Neural-network predictions for known or invented materials (not simulated directly).

Within ML-r²SCAN+rVV10, LiGe2(AsO4)3 (space group R-3c, #167) is found to have an electron band mass of 0.38 m_e.